Estimates, from a fitted model

Columns: ML-estimated C11 [GPa]; ML-estimated total thermal conductivity [W/(m K)]; ML-estimated highest phonon frequency [cm⁻¹]; ML-estimated mean atomic volume [Å³/atom]; ML-estimated heat of formation [eV atom⁻¹]
Ni54Mn23P23, 234 6.1 409 11.63 -0.52
EuTe4Zn3, 70 1.7 187 29.5 -0.88
Mg0.99Mn0.01O2H2, 159 16 4014 8.19 -1.92
Nb0.94Rh0.06 [Im-3m, #229], 261 32 241 17.70 -0.07
germanium monoxide (GeO) [Fm-3m, #225], 115 6.4 390 14.33 -1.33
K5Mg3Br2F17, 79 1.5 571 15.00 -2.76
Cu0.64Ir0.36, 317 58 243 12.76 0.05
Cu0.96Au0.04, 175 290 258 11.99 -0.01
Ta3Hg, 305 14 208 18.33 0.03
Fe0.07Co0.93, 249 80 278 11.27 -0.01
Sc3Sb7 [Im-3m, #229], 112 13 212 24.6 -0.62
Al0.8Co6.32W0.792Ti0.088, 269 19 317 11.59 -0.09
Cd0.1458Mn2.2842Co0.47Ca0.12Al1.98Si3O12, 309 3.8 1015 9.84 -2.92
Mn3Pb7, 60 7.5 146 24.3 0.06
V0.81Cr0.19, 248 33 279 13.38 -0.03
VMnS, 163 7.3 368 13.70 -0.80
EuMnGe, 109 2.9 226 22.7 -0.57
TaH13N16, 18.3 2.2 3286 9.78 0.04
K1.6Cs0.4PtBr6, 20.0 0.59 251 31.6 -1.16
HgH, 41.2 10 1036 16.08 0.18
LaBi2BrO4, 154 1.5 508 18.18 -2.10
KNiI3 [P63/mmc], 29.2 0.77 218 34.0 -0.84
V0.7Re0.3C [Fm-3m, #225], 569 23 729 9.57 -0.37
FeAlCu2, 152 41 307 12.45 -0.13